Mn₃Hf(111) surface [#123]
functional: ML-r2SCAN meta-GGA
specific surface energy: 2.0 J m⁻²